ML-PBEsol + SOC gives Ca3LaP2RhC8 (space group P4/m) a bulk resistivity at room temperature of 54 micro-ohm cm.